Estimated by a model fitted to DFT

## θ-aluminum(III) oxide, vacancy-assisted diffusion of substitutional K on Al sites, q = -5
ML-estimated r2SCAN meta-GGA results
migration barrier: 2.84 eV

## m-hafnium(IV) oxide, Te_O–Li_Hf complex
ML-estimated HSE06 hybrid DFT results
binding energy (positive if they attract) (Li_Hf(-1) + Te_O(+4) → Li_Hf–Te_O(+3)): 6.11 eV

## elemental silicon (Si), Coᵢ–Bi_Si complex
ML-HSE06 hybrid DFT results
binding energy (positive if they attract) (Bi_Si(+1) + Co_i(+1) → Bi_Si–Co_i(+2)): -0.42 eV

## zinc-blende GaP [F-43m], Cl on P's site next to La on Ga's site
ML-predicted HSE06 hybrid DFT results
remark: shallow levels aren't counted
transition level above valence band (+1/0): 1.5 eV

## gallium monoarsenide (GaAs), Al_Ga–Al_Ga complex
ML-predicted HSE06 hybrid DFT results
binding energy (positive if they attract) (Al_Ga(0) + Al_Ga(0) → Al_Ga–Al_Ga(0)): -0.04 eV

## hafnon (hafnium(IV) silicate), V_O–Mo_Si complex
ML-estimated HSE06 hybrid DFT results
binding energy (positive if they attract) (between neutral defects): 1.56 eV

## aluminium nitride (AlN), S_N–Mn_Al complex
surrogate HSE06 hybrid DFT results
binding energy (positive if they attract) (Mn_Al(0) + S_N(+1) → Mn_Al–S_N(+1)): 0.52 eV

## monoclinic zirconium(IV) oxide [P2₁/c], S_O–Na_Zr complex
estimated HSE06 hybrid DFT results
binding energy (positive if they attract) (Na_Zr(-3) + S_O(+2) → Na_Zr–S_O(-1)): 2.3 eV

## zirconium(IV) silicate (ZrSiO₄) [I4₁/amd], Se_O–In_Si complex
ML-predicted HSE06 hybrid DFT results
remark: shallow levels aren't counted
transition level above valence band (+1/0): 1.87 eV

## cubic diamond (carbon), Te_C–Pd_C complex
ML-HSE06 hybrid DFT results
binding energy (positive if they attract) (Pd_C(-2) + Te_C(0) → Pd_C–Te_C(-2)): 3.25 eV

## zinc-blende boron monoarsenide, vacancy-assisted diffusion of substitutional Be on B sites, q = 0
ML-r2SCAN meta-GGA results
migration barrier: 3.5 eV

## 4H-carborundum, Mg_C–Cr_Si complex
estimated HSE06 hybrid DFT results
binding energy (positive if they attract) (between neutral defects): 1.74 eV

## hafnium zirconate (HfZrO₄) [Pc], Fᵢ–As_Hf complex, ordered arrangement of the alloy atoms
ML-predicted HSE06 hybrid DFT results
binding energy (positive if they attract) (As_Hf(-1) + F_i(-1) → As_Hf–F_i(-2)): 0.32 eV

## bixbyite diindium trioxide, Clᵢ–W_In complex
ML-HSE06 hybrid DFT results
binding energy (positive if they attract) (W_In(+3) + Cl_i(+1) + e⁻ → W_In–Cl_i(+3)): -0.51 eV

## β-trisilicon tetranitride [P6₃/m], Y_Si–Ti_Si complex
surrogate HSE06 hybrid DFT results
binding energy (positive if they attract) (Ti_Si(0) + Y_Si(-1) → Ti_Si–Y_Si(-1)): 0.14 eV

## low quartz (silicon(IV) oxide), Nᵢ–Crᵢ complex
ML-predicted HSE06 hybrid DFT results
binding energy (positive if they attract) (Cr_i(0) + N_i(-1) → Cr_i–N_i(-1)): 0.98 eV

## TiO2 [I41/amd], Cr migration by the interstitial mechanism, anatase, charge +1
ML-r2SCAN meta-GGA results
migration barrier: 0.95 eV

## 2H-MoS2 [P63/mmc], Ca on Mo's site next to Zr on Mo's site
surrogate HSE06 hybrid DFT results
binding energy (positive if they attract) (Ca_Mo(0) + Zr_Mo(-2) → Ca_Mo–Zr_Mo(-2)): 0.55 eV

## beta-gallium sesquioxide, Sn_Ga–N_O complex
estimated HSE06 hybrid DFT results
binding energy (positive if they attract) (Fermi level at the conduction band's bottom): 0.77 eV

## zinc-blende ZnSe, S-on-Se substitution paired with a B-on-Zn substitution
estimated HSE06 hybrid DFT results
binding energy (positive if they attract) (B_Zn(+1) + S_Se(0) → B_Zn–S_Se(+1)): 0.09 eV

## ZnTe [F-43m], Au migration by the interstitial mechanism, zinc-blende, charge +1
estimated r2SCAN meta-GGA results
migration barrier: 0.38 eV

## CuAu-type InGaAs₂, Mo_In–Ca_Ga complex, ordered arrangement of the alloy atoms
estimated HSE06 hybrid DFT results
binding energy (positive if they attract) (between neutral defects): 0.91 eV

## rock-salt titanium(IV) carbide, vacancy-assisted diffusion of substitutional Li on Ti sites
surrogate r2SCAN meta-GGA results
migration barrier: 4.44 eV

## zinc monoxide (ZnO), Coᵢ–Coᵢ complex
ML-estimated HSE06 hybrid DFT results
binding energy (positive if they attract) (Co_i(+1) + Co_i(+1) + e⁻ → Co_i–Co_i(+1)): -0.3 eV

## wurtzite beryllium monoxide [P6₃mc], Niᵢ–Li_Be complex
estimated HSE06 hybrid DFT results
binding energy (positive if they attract) (Li_Be(-1) + Ni_i(+2) → Li_Be–Ni_i(+1)): 1.96 eV

## zinc-blende InP [F-43m], Hf on In's site next to W on In's site
ML-predicted HSE06 hybrid DFT results
remark: shallow levels aren't counted
transition level above valence band (+3/+2): 0.32 eV

## tetragonal SrTiO3 [I4/mcm], Nb on Sr's site next to interstitial Be
estimated HSE06 hybrid DFT results
binding energy (positive if they attract) (Fermi level at the host's own trapped hole's level): 0.19 eV

## gallium mononitride (GaN), Be_Ga–Ag_Ga complex
ML-HSE06 hybrid DFT results
remark: shallow levels aren't counted
transition level above valence band (0/-1): 0.73 eV

## indium gallium zinc oxide (InGaZnO₄) [P2/m], Fᵢ–Si_In complex, ordered arrangement of the alloy atoms
ML-estimated HSE06 hybrid DFT results
remark: shallow levels aren't counted
transition level above valence band (+1/0): 0.77 eV

## titanium(III) nitride (TiN), vacancy-assisted diffusion of substitutional W on N sites
estimated r2SCAN meta-GGA results
migration barrier: 4.11 eV

## cubic boron nitride, Oᵢ–Nb_B complex
ML-estimated HSE06 hybrid DFT results
remark: shallow levels aren't counted
transition level below conduction band (0/-1): 1.44 eV

## rutile tin(IV) oxide [P4₂/mnm], Liᵢ–Nb_Sn complex
ML-predicted HSE06 hybrid DFT results
binding energy (positive if they attract) (between neutral defects): -0.27 eV